HfSn2 (Fddd), (011) surface
functional: ML-r2SCAN meta-GGA
specific surface energy: 1.10 J/m^2

Fe2MgI4 (P-3m1), (0001) surface plane
functional: ML-r2SCAN+rVV10
specific surface energy: 0.09 J/m^2

LiZn2BO4 (Pc), (100) surface plane
functional: ML-r2SCAN meta-GGA
specific surface energy: 0.99 J/m^2

Zn2GeTe4 (I-4), (100) surface
functional: ML-r2SCAN+rVV10
specific surface energy: 0.51 J/m^2

NiRhSi (Pnma), (210) surface plane
functional: ML-r2SCAN meta-GGA
specific surface energy: 1.95 J/m^2

NH4SrCl3 (Pmc2_1), (011) surface plane
functional: ML-r2SCAN meta-GGA
specific surface energy: 0.25 J/m^2

ZnTa4S8 (P63/mmc), (21-30) surface
functional: ML-r2SCAN+rVV10
specific surface energy: 1.05 J/m^2

Ba5Ga2N4 (Cmce), (100) surface plane
functional: ML-r2SCAN meta-GGA
specific surface energy: 0.38 J/m^2